Estimates, from a fitted model

# ML-estimated direct gap [eV]; ML-estimated band-gap energy [eV]; ML-estimated Debye temperature [K]; ML-estimated energy of formation [eV/atom]
Cs2SeBr6 | 2.57 2.19 125 -1.08
Sn0.96In0.04S | 1.26 1.09 219 -0.51
Ni2Os2O7 | 0.48 0.29 469 -1.18
Cu2NiO3 | 1.89 1.40 408 -0.94
EuNdCuSe3 (space group #63) | 1.65 1.70 220 -1.76
AuI3 | 0.92 1.00 104 -0.06
Cd6Se5Br2 | 2.32 1.98 161 -0.75
MgSe3 | 1.92 1.62 229 -0.70